Machine-learning estimates, not calculations

compound & theory & work of separation [J m⁻²] \\
\hline
Pnma BaCeO3(010) on I-42d MgGeAs2(001) & estimated r2SCAN+rVV10 & 1.03 \\
P63/mmc TiSe(10-10) on Pbcn V2C(111) & estimated r2SCAN+rVV10 & 3.18 \\